orthorhombic Ni<sub>2</sub>Te<sub>2</sub>MoWS<sub>10</sub> [P2<sub>1</sub>2<sub>1</sub>2<sub>1</sub>, #19]
functional: ML-r2SCAN+U
G: 12.8 GPa